Within ML-r2SCAN, SrTiO3 in I4/mcm (remark: without LO-TO splitting) is found to have an ω_max(Γ) of 808 cm-1.
Within ML-r2SCAN, orthorhombic Na₂TlCl₃ in Pmc2₁ (remark: without LO-TO splitting) is found to have an ω_max(Γ) of 227 cm-1.
monoclinic La₃SiAgGe₃S₁₃ in P2/c was studied in ML-r2SCAN (remark: without LO-TO splitting), where its ω_max(Γ) equals 534 cm-1.
cubic KCuNiF₆ in F4̄3m was studied in ML-r2SCAN+U (remark: without LO-TO splitting), where its ω_max(Γ) equals 541 cm-1.